Output of a DFT surrogate for real and hypothetical materials:

interface between Nb(110) and ε-TaN-structured TaN(11−20) | ML-r2SCAN+rVV10 (remark: this method failed a lab check) | work of interfacial separation per unit area 3.7 J/m2
interface between RuAl(110) and RuO2(101) | ML-r2SCAN+rVV10 (remark: this method failed a lab check) | work of interfacial separation per unit area 3.1 J/m2
interface between Pd(001) and RuB2(210) | ML-r2SCAN+rVV10 (remark: this method failed a lab check) | work of interfacial separation per unit area 3.9 J/m2
interface between CoAl(110) and corundum-structured Ga2O3(0001) | ML-r2SCAN+rVV10 (remark: this method failed a lab check) | work of interfacial separation per unit area 1.5 J/m2
interface between Ta(110) and MgO(001) | ML-r2SCAN+rVV10 (remark: this method failed a lab check) | work of interfacial separation per unit area 0.9 J/m2
interface between Cu(111) and tetragonal zirconia-structured ZrO2(001) | ML-r2SCAN+rVV10 (remark: this method failed a lab check) | work of interfacial separation per unit area 0.9 J/m2
CuAu(101) on ZrSi2(001) (C49 structure) | ML-r2SCAN+rVV10 (remark: this method failed a lab check) | work of interfacial separation per unit area 2.6 J/m2
interface between Sb(0001) and MgO(001) | ML-r2SCAN+rVV10 (remark: this method failed a lab check) | work of interfacial separation per unit area 0.3 J/m2
interface between Pt(111) and Ta-terminated Ta2N(10−11) | ML-r2SCAN+rVV10 (remark: this method failed a lab check) | work of interfacial separation per unit area 5.7 J/m2
Rh(001) on LaGaO3(100) (orthorhombic perovskite structure) | ML-r2SCAN+rVV10 (remark: this method failed a lab check) | work of interfacial separation per unit area 1.9 J/m2
interface between Nb(110) and WC-terminated W2C(110) | ML-r2SCAN+rVV10 (remark: this method failed a lab check) | work of interfacial separation per unit area 4.9 J/m2
interface between Pb(001) and V-terminated SrVO3(001) | ML-r2SCAN+rVV10 (remark: this method failed a lab check) | work of interfacial separation per unit area 0.6 J/m2
interface between Au(001) and Na2O(111) | ML-r2SCAN+rVV10 (remark: this method failed a lab check) | work of interfacial separation per unit area 0.7 J/m2
interface between Ga(010) and Sr-terminated SrZrO3(010) | ML-r2SCAN+rVV10 (remark: this method failed a lab check) | work of interfacial separation per unit area 1.0 J/m2
interface between Cu(111) and CaO(110) | ML-r2SCAN+rVV10 (remark: this method failed a lab check) | work of interfacial separation per unit area 1.4 J/m2
interface between Pb(111) and PdCoO2(01−12) | ML-r2SCAN+rVV10 (remark: this method failed a lab check) | work of interfacial separation per unit area 1.3 J/m2